Estimated by a model fitted to DFT

| Formula | Theory | Remark | Result |
|---|---|---|---|
| Pm-3m Ba3SnO(110) on R-3c LaAlO3(11-20) | estimated r²SCAN+rVV10 | this method failed a lab check: work of separation | work of interfacial separation 0.87 J m⁻² |
| Fm-3m NdSe(100) on Fm-3m PbS(100) | estimated r²SCAN+rVV10 | this method failed a lab check: work of separation | work of interfacial separation 1.08 J m⁻² |
| film of Nb (111) on AgScSe2 (0001) | estimated r²SCAN+rVV10 | this method failed a lab check: work of separation | work of interfacial separation 2.82 J m⁻² |
| film of TaAs2 (10-1) on BeF2 (10-11) | estimated r²SCAN+rVV10 | this method failed a lab check: work of separation | work of interfacial separation 0.46 J m⁻² |
| film of Zr (10-11) on Pt2Ge (11-21) | estimated r²SCAN+rVV10 | - | work of interfacial separation 4.5 J m⁻² |
| film of Ta2Si (101) on CuAu3 (100) | estimated r²SCAN+rVV10 | - | work of interfacial separation 3.71 J m⁻² |
| Ba(110) on S-ended Ti2SC(0001) (211 MAX structure) | estimated r²SCAN+rVV10 | this method has passed no lab check, and failed one on pairs that react | work of separation (WoS) 2.35 J m⁻² |
| film of Pt (100) on WN (0001) | estimated r²SCAN+rVV10 | - | work of interfacial separation 6.28 J m⁻² |
| film of NdTe (100) on Nb2Se (100) | estimated r²SCAN+rVV10 | - | work of interfacial separation 1.24 J m⁻² |
| film of Cu2CdGeTe4 (001) on AlInAs2 (001) [zincblende (100)] | estimated r²SCAN+rVV10 | - | work of interfacial separation 1.02 J m⁻² |
| film of Ru2Si (100) on CuSbS2 (001) | estimated r²SCAN+rVV10 | this method failed a lab check: work of separation | work of interfacial separation 2.77 J m⁻² |
| film of hexagonal ZnS (10-10) on tetragonal HfO2 (001) | estimated r²SCAN+rVV10 | - | work of interfacial separation 0.57 J m⁻² |
| film of Ta (110) on VSi-terminated V3Si (001) | estimated r²SCAN+rVV10 | this method has passed no lab check, and failed one on pairs that react | work of separation (WoS) 4.9 J m⁻² |
| film of BP (110) on InI (010) | estimated r²SCAN+rVV10 | - | work of interfacial separation 0.81 J m⁻² |
| Fm-3m RbI(100) on C2/c BiVO4(010) | estimated r²SCAN+rVV10 | - | work of interfacial separation 0.53 J m⁻² |
| film of NiAl (110) on WO3 (−101) | estimated r²SCAN+rVV10 | this method failed a lab check: a work of adhesion's change between two substrates | work of separation (WoS) 0.96 J m⁻² |